BaZn2Si2O7 (space group P-421m); ML-DFT (r2SCAN); highest figure of merit for piezoelectric energy harvesting: 0.49 GPa
Ca3CdIn3Te4Se3 (space group Cmc21); ML-r2SCAN+rVV10 and r2SCAN; highest figure of merit for piezoelectric energy harvesting: 0.46 GPa
Li8N2S (space group I41md); ML-DFT (r2SCAN); highest figure of merit for piezoelectric energy harvesting: 2.38 GPa
CuZn2TeO6 (space group P1); ML-r2SCAN and HSE06; highest figure of merit for piezoelectric energy harvesting: 11.00 GPa
YInSe3 (space group Pm); ML-r2SCAN+rVV10 and r2SCAN; highest figure of merit for piezoelectric energy harvesting: 0.86 GPa
Mg4O3Se (space group I-42m); ML-DFT (r2SCAN); highest figure of merit for piezoelectric energy harvesting: 8.07 GPa
MgZn4CoS6 (space group P-43m); ML-r2SCAN and HSE06; highest figure of merit for piezoelectric energy harvesting: 0.26 GPa
TaPdSb (space group F-43m); ML-DFT (r2SCAN); highest figure of merit for piezoelectric energy harvesting: 0.61 GPa
CaZnGe2As4 (space group I-4); ML-DFT (r2SCAN); highest figure of merit for piezoelectric energy harvesting: 7.74 GPa
CuBi3Fe3TiO12 (space group R3); ML-r2SCAN+U and HSE06; highest figure of merit for piezoelectric energy harvesting: 30.53 GPa
Zn4B6O12S (space group I-43m); ML-DFT (r2SCAN); highest figure of merit for piezoelectric energy harvesting: 0.00 GPa
La3CoAlS7 (space group P63); ML-r2SCAN and HSE06; highest figure of merit for piezoelectric energy harvesting: 7.45 GPa
MgIn2Te2Se2 (space group C2); ML-r2SCAN+rVV10 and r2SCAN; highest figure of merit for piezoelectric energy harvesting: 0.52 GPa
Ge4OF6 (space group C2221); ML-DFT (r2SCAN); highest figure of merit for piezoelectric energy harvesting: 1.33 GPa
CuAuGa2S4 (space group I-4); ML-r2SCAN and HSE06; highest figure of merit for piezoelectric energy harvesting: 0.94 GPa
BaCaMgP2 (space group Cmc21); ML-DFT (r2SCAN); highest figure of merit for piezoelectric energy harvesting: 4.15 GPa
Sr2ZnSnS5 (space group P21); ML-DFT (r2SCAN); highest figure of merit for piezoelectric energy harvesting: 0.94 GPa
Cu2ZnSiSe3S (space group Cm); ML-DFT (r2SCAN); highest figure of merit for piezoelectric energy harvesting: 0.05 GPa
Ge4Zr3PtO12 (space group Pm); ML-DFT (r2SCAN); highest figure of merit for piezoelectric energy harvesting: 7.20 GPa
CaCd4O5 (space group P3m1); ML-DFT (r2SCAN); highest figure of merit for piezoelectric energy harvesting: 20.86 GPa
ordered Zn0.125Cd0.875Se (space group P1); ML-r2SCAN and HSE06; highest figure of merit for piezoelectric energy harvesting: 0.78 GPa
YAlS3 (space group Pm); ML-r2SCAN+rVV10 and r2SCAN; highest figure of merit for piezoelectric energy harvesting: 1.50 GPa
HfZr3S4O4 (space group F-43m); ML-DFT (r2SCAN); highest figure of merit for piezoelectric energy harvesting: 0.39 GPa
Zn2PtSe4 (space group I-4); ML-r2SCAN+rVV10 and r2SCAN; highest figure of merit for piezoelectric energy harvesting: 0.41 GPa